Predictions of a model fitted to DFT (not first-principles results):

ML-HSE run on ScGaFe2O6 (C2/c) finished: ion-clamped dielectric constant = 4.33